{"formula": "Ba4B6O13", "sg": "I-43m", "xc": "ML-r²SCAN, quasi-harmonic to first order", "direction-averaged linear expansion coefficient αL(300 K) computed with the r2SCAN functional [×10⁻⁶ K⁻¹]": 6.4}
{"formula": "K4SSe", "sg": "P4/mmm", "xc": "ML-r²SCAN+rVV10, quasi-harmonic to first order", "direction-averaged linear expansion coefficient αL(300 K) computed with the r2SCAN functional [×10⁻⁶ K⁻¹]": 24.8}
{"formula": "B4P4H16F4", "sg": "P2_1/m", "xc": "ML-r2SCAN meta-GGA", "orientation-averaged linear expansion coefficient α(300 K) [×10⁻⁶ K⁻¹]": 29.3}
{"formula": "ScFeP", "sg": "Pnma", "xc": "ML-r2SCAN meta-GGA", "orientation-averaged linear expansion coefficient α(300 K) [×10⁻⁶ K⁻¹]": 10.5}
{"formula": "SbFeGe", "sg": "Pnma", "xc": "ML-r²SCAN, quasi-harmonic to first order", "direction-averaged linear expansion coefficient αL(300 K) computed with the r2SCAN functional [×10⁻⁶ K⁻¹]": 14.2}
{"formula": "C14H14N2", "sg": "P-1", "xc": "ML-r²SCAN, quasi-harmonic to first order", "direction-averaged linear expansion coefficient αL(300 K) computed with the r2SCAN functional [×10⁻⁶ K⁻¹]": 23.5}
{"formula": "MgSnP2 (magnesium tin phosphide)", "sg": "I-42d", "xc": "ML-r2SCAN meta-GGA", "orientation-averaged linear expansion coefficient α(300 K) [×10⁻⁶ K⁻¹]": 4.5}
{"formula": "NbMn2AlC2 (niobium manganese aluminum carbide)", "sg": "P6_3/mmc", "xc": "ML-r²SCAN, quasi-harmonic to first order", "direction-averaged linear expansion coefficient αL(300 K) computed with the r2SCAN functional [×10⁻⁶ K⁻¹]": 7.7}
{"formula": "CaPt2P4 (calcium platinum phosphide)", "sg": "Fddd", "xc": "ML-r2SCAN meta-GGA", "orientation-averaged linear expansion coefficient α(300 K) [×10⁻⁶ K⁻¹]": 8.5}
{"formula": "CGeO4", "sg": "Cmmm", "xc": "ML-r²SCAN, quasi-harmonic to first order", "direction-averaged linear expansion coefficient αL(300 K) computed with the r2SCAN functional [×10⁻⁶ K⁻¹]": 6.4}
{"formula": "ScZnSb (scandium zinc antimonide)", "sg": "P1", "xc": "ML-r²SCAN, quasi-harmonic to first order", "direction-averaged linear expansion coefficient αL(300 K) computed with the r2SCAN functional [×10⁻⁶ K⁻¹]": 14.8}
{"formula": "C13H12N2O5", "sg": "P-1", "xc": "ML-r²SCAN, quasi-harmonic to first order", "direction-averaged linear expansion coefficient αL(300 K) computed with the r2SCAN functional [×10⁻⁶ K⁻¹]": 21.2}
{"formula": "Mn2Al10Ni3Ag3Pd3", "sg": "I4/mmm", "xc": "ML-r²SCAN, quasi-harmonic to first order", "direction-averaged linear expansion coefficient αL(300 K) computed with the r2SCAN functional [×10⁻⁶ K⁻¹]": 14.4}
{"formula": "intermetallic GdNi3Mo9", "sg": "R32", "xc": "ML-r²SCAN, quasi-harmonic to first order", "direction-averaged linear expansion coefficient αL(300 K) computed with the r2SCAN functional [×10⁻⁶ K⁻¹]": 6.6}
{"formula": "LaWPt", "sg": "P63/mmc", "xc": "ML-r²SCAN+rVV10", "orientation-averaged linear expansion coefficient α(300 K) [×10⁻⁶ K⁻¹]": 7.8}
{"formula": "Nb4FeGe (niobium iron germanide)", "sg": "I422", "xc": "ML-r²SCAN, quasi-harmonic to first order", "direction-averaged linear expansion coefficient αL(300 K) computed with the r2SCAN functional [×10⁻⁶ K⁻¹]": 7.0}
{"formula": "Ag4SiP8", "sg": "P4/mnc", "xc": "ML-r²SCAN+rVV10, quasi-harmonic to first order", "direction-averaged linear expansion coefficient αL(300 K) computed with the r2SCAN functional [×10⁻⁶ K⁻¹]": 10.5}
{"formula": "CoIn2AsPS", "sg": "P1", "xc": "ML-r²SCAN+rVV10", "orientation-averaged linear expansion coefficient α(300 K) [×10⁻⁶ K⁻¹]": 5.9}
{"formula": "TeP2SN2", "sg": "Cmce", "xc": "ML-r2SCAN meta-GGA", "orientation-averaged linear expansion coefficient α(300 K) [×10⁻⁶ K⁻¹]": 12.1}
{"formula": "ZnCuNi2Ge2", "sg": "P4/nmm", "xc": "ML-r2SCAN meta-GGA", "orientation-averaged linear expansion coefficient α(300 K) [×10⁻⁶ K⁻¹]": 15.9}
{"formula": "YMn4As2", "sg": "P42/mnm", "xc": "ML-r2SCAN meta-GGA", "orientation-averaged linear expansion coefficient α(300 K) [×10⁻⁶ K⁻¹]": 15.5}
{"formula": "intermetallic ZrTaFe2Co2", "sg": "C2/m", "xc": "ML-r2SCAN meta-GGA", "orientation-averaged linear expansion coefficient α(300 K) [×10⁻⁶ K⁻¹]": 8.0}
{"formula": "La3Sr2BO32", "sg": "I4/mmm", "xc": "ML-r²SCAN, quasi-harmonic to first order", "direction-averaged linear expansion coefficient αL(300 K) computed with the r2SCAN functional [×10⁻⁶ K⁻¹]": 31.1}
{"formula": "Si11As4", "sg": "C2/m", "xc": "ML-r²SCAN+rVV10, quasi-harmonic to first order", "direction-averaged linear expansion coefficient αL(300 K) computed with the r2SCAN functional [×10⁻⁶ K⁻¹]": 4.2}